Estimates, from a fitted model

fwiw the ML-estimated formation enthalpy of Rb₈PaFe₂F₁₉ is -3.2 eV per atom